Estimates from a network trained on simulations for real and hypothetical materials (not first-principles results):

We ran ML-r2SCAN meta-GGA on Cu2PtFe(118) surface (I-4m2) and found that its surface energy σ is 1.90 J/m².

When a neutral platinum vacancy defect in Pt12Rh3Fe (P4/mmm) (Pt-rich) is calculated with ML-r2SCAN meta-GGA, the formation energy E_f is 0.94 eV.

When a-Ga–As–Sb–S (12 at.% Ga, 19 at.% As, 25 at.% Sb and 44 at.% S) is calculated with ML-r2SCAN+D3 (remark: a learned potential made the glass), the predicted electronic band gap ignoring tail states is 1.46 eV.

We ran ML-r2SCAN meta-GGA on largely disordered MgZn on amorphous Al2O3 with 7 O/nm² between them (remark: a learned potential made the glass) and found that its work of separation W_sep without relaxation is 3.42 J/m².

We ran ML-r2SCAN meta-GGA on Ti10Cd2FeCu20As15 (P-3m1) and found that its predicted energy band gap is 0.00 eV.

When Cs3P7 (P41) is calculated with ML-r2SCAN+rVV10, the effective mass of electrons is 1.78 m_e.

We ran ML-r2SCAN+rVV10 with HSE06 band edges on NiAl(110) on Ti-ended PbTiO3(100) (tetragonal perovskite structure) and found that its φBn is 0.55 eV.

We ran ML-HSE06 hybrid DFT on Al2Sr7Se9(11-22) surface (P312) (from the bulk band edges) and found that its IP is 4.29 eV.